Estimates, from a fitted model

Each compound, then its ML-estimated highest Raman-active frequency [meV]
Sr2Fe0.4Ni0.6TeO6 93.8
NbPd3Te4 31.7
KMn0.9Zn0.1H3 179
LiVOH4 251
NaSb2 23.0
CsIn(NH2)4 410
K3VSe4 46.4
MgMoS4 63.4